Machine-learning estimates, not calculations

CoSn2(100) with a β-W(111) overlayer by estimated r2SCAN+rVV10 -> work of interfacial separation 3.9 J m⁻²